Estimates, from a fitted model

Columns: ML-estimated electron effective mass [m0]; ML-estimated thermal conductivity k [W m⁻¹ K⁻¹]
BiFTe: 0.23, 1.1
NdCd0.7As1.4Sb0.6: 0.26, 4.2
I2Y: 1.1, 3.3
Ag2Cl3Rb: 0.46, 0.27
Fe3LaO6Sc: 4.5, 2.7
Ba2Mg4SiGe2: 0.39, 1.6
CoAu2(SO4)4: 13, 2.9
InLaSe3: 0.47, 0.8